In place of calculations or measurements, all entries below give a machine-learned model's estimate of what the named method would yield. Some random noise has been added.

The work of separation after relaxation that estimated r²SCAN assigns to Cu(001) in contact with CoSi(110) (FeSi type) across an interface containing carbon at 0.44 monolayer coverage (remark: not checked against measurements) is 1.8 J/m².
Q: What is the estimated r²SCAN+rVV10 relaxed work of separation for Pb(111) in contact with NaCl(001) (rock salt type) across an interface containing 7.3 atoms/nm² of aluminum (remark: this method failed a lab check: a work of adhesion's change between two substrates)? A: 0.1 J/m².
If estimated HSE is used for a single Bi2V defect in α-germanium after capturing the silver interstitial, the resulting interstitial detachment energy (cost of moving the added interstitial far from the cluster, all species neutral) is 2.3 eV.
The relaxed work of adhesion for Al(111) in contact with MoSi2(001) (molybdenum disilicide type) across an interface containing an amount of chlorine equivalent to 0.50 ML (remark: this method has passed no lab check, and failed one on pairs that react), according to estimated r²SCAN+rVV10, is 0.6 J/m².
With the estimated r²SCAN functional, the relaxed work of separation (impurity left on the energetically preferred surface) for Au(111) on CeO2(110) (fluorite type) with chlorine at an areal density of 10.8 nm^-2 where the two meet (remark: not checked against measurements) works out to 0.64 J/m².
With exchange and correlation described by estimated HSE, the binding energy (neutral pair from neutral constituents, energy cost of separating the pair) for a complex of a manganese interstitial defect and a gold interstitial defect in baddeleyite (ZrO2) is 2.96 eV.
The estimated HSE prediction for the E$_{bind}$ for neutral pair from neutral constituents (positive means attraction) of C at an interstitial site next to a substitutional Zn atom (C$_{\mathrm{i}}$–Zn$_{\mathrm{Ge}}$) in diamond-cubic Ge (Fd-3m) is 1.86 eV.
At the estimated r²SCAN+rVV10 level, the relaxed work of adhesion for the Rh(111)/LaPO4(010) (monazite type) interface after the addition of 8.1 atoms/nm² of oxygen (remark: this method failed a lab check: a work of adhesion's change between two substrates) is about 0.9 J/m².
Going by estimated HSE, the binding energy Eb for neutral defects (isolated defects minus complex) for Ru on Ge's site next to Se on Si's site in zinc-blende SiGe (F-43m, an ordered alloy) should be 1.6 eV.
The estimated r²SCAN number for the solute segregation energy (energy with the dopant at its preferred interface site less that with it in the semiconductor) of the Zr5Te4 (relaxed from COD 8101423)/Si(110) interface with the Zn_Si substitutional defect (remark: an idealized interface) is about -1.73 eV.
Estimated relaxed adhesion energy (work per area to split the interface, minimized over which surface keeps the impurity) for the Sn(100)-on-ZrSiO4(100) (zircon type) interface carrying boron at an areal density of 10.1 nm^-2 (remark: not checked against measurements) (estimated r²SCAN): about 0.6 J/m².
Evaluating the interfacial work of separation for the Sb(0001)/TaN-terminated TaN(11-21) (ε-TaN structure) stack with manganese at a dose of 7.9e14 cm^-2 between the layers (remark: not checked against measurements) with estimated r²SCAN gives 2.9 J/m².
